Surrogate-model predictions

We ran estimated HSE06 on a complex of a chlorine atom at an interstitial site and interstitial copper in cubic BN and found that its binding energy of the complex formed via Cl_i(0) + Cu_i(+1) → Cl_i–Cu_i(+1) is 1.02 eV. We ran ML-HSE06 on the 1NN complex of Na on the Ga sublattice with substitutional N on the P site in zinc-blende GaP and found that its pair binding energy at total charge -2 is 0.83 eV.